{"formula": "Mo2FeInCl8O7", "sg": "No. 59", "xc": "ML-r2SCAN+U+rVV10 and HSE06", "highest polar longitudinal optical phonon frequency [cm^-1]": 1032}
{"formula": "tetraarsenic pentasulfide (As4S5)", "sg": "No. 4", "xc": "ML-r2SCAN+rVV10 shifted to the HSE06 gap", "optical birefringence at 589 nm": 0.30}
{"formula": "Ta3Co2Si", "sg": "Fd-3m", "xc": "ML-r2SCAN", "largest site-resolved magnetic moment [μ_B]": 1.00}
{"formula": "ZnNi5Mn2", "sg": "No. 55", "xc": "ML-r2SCAN", "density of states at the Fermi level [per eV per atom]": 0.412}
{"formula": "WAlFeO6", "sg": "No. 108", "case": "T = 300 K", "xc": "ML-r2SCAN", "heat-carrier mean free path (median) [nm]": 48}
{"formula": "beryllium phosphide (Be3P2)", "sg": "No. 164", "case": "(0001) facet", "xc": "ML-r2SCAN", "estimated surface electronic gap [eV]": 0.84}
{"formula": "AlSb/In0.625Al0.375As0.5625Sb0.4375 on GaSb(110)", "xc": "ML-HSE06 + SOC", "estimated Eg(first layer) [eV]": 1.42}
{"formula": "GaHfTaO6", "sg": "P42nm", "xc": "ML-r2SCAN+U and HSE06", "maximum longitudinal piezoelectric strain coefficient [pC/N]": 1.8}